ML-DFT (r2SCAN) gives scheelite-type strontium chromate a lowest energy among non-FM spin configurations, referenced to FM of -3 meV per magnetic atom. ML-r2SCAN+U predicts that triclinic CaW₂O₆ (P1) (at 300 K) has a heat-capacity-weighted phonon–phonon linewidth in per cent of frequency of 1.8. ML-DFT (r2SCAN) predicts that tetragonal Sr₂Cu₃ZnTl₄ (P4̄m2) has an imaginary part of the dielectric constant due to interband transitions at 2 eV of 12. ML-DFT (r2SCAN) gives orthorhombic SrZrSeS₂ (Pnma) an energy separation between the two highest valence bands of 0.01 eV. ML-r2SCAN+rVV10 predicts that SrS(100)/trigonal GeO₂(101̄0) has an interface dipole Δ of -2.6 eV. ML-DFT (r2SCAN) gives Pd4Zn3Al (I4/mmm) a reflectance at 650 nm of 71 %. ML-DFT (r2SCAN) predicts that tetragonal YCu₂AlAs (I4mm) has a figure of merit ρ0λ of 19 ×10⁻¹⁶ Ω m². ML-r2SCAN+rVV10 gives Cs6Sn3Hg3GeTe13 (P2) an energy separation between the two highest valence bands of 0.02 eV. ML-DFT (r2SCAN) predicts that tetragonal Y₂VCoIr₁₂ (P4̄2m) has a universal anisotropy of 0.4. ML-DFT (r2SCAN) gives YAgSnO4 (Cm) a me* along c of 0.4 mₑ. ML-DFT (r2SCAN) predicts that hexagonal As₃Cu (P6₃/mmc) has an elastic constant C33 of 133 GPa. ML-DFT (r2SCAN) gives rhombohedral LaCdAsO (R3̄m) (at 300 K) a heat-capacity-weighted phonon–phonon linewidth in per cent of frequency of 3.1. ML-DFT (r2SCAN) gives Ti2Pd2GaPt (P-6m2) a figure of merit ρ0λ of 17 ×10⁻¹⁶ Ω m². ML-r2SCAN+U shifted to the HSE06 gap gives orthorhombic CaAg₂NiF₆ (Cmce) a Δn (long-wavelength limit) of 0.010. ML-r2SCAN+rVV10 gives monoclinic Co₃Ni₁₂IrC₂ (Cm) a tensile modulus of 234 GPa. ML-DFT (r2SCAN) gives triclinic MgZnPN₃ (P1̄) (at 300 K) a lattice heat diffusivity of 9 mm²/s.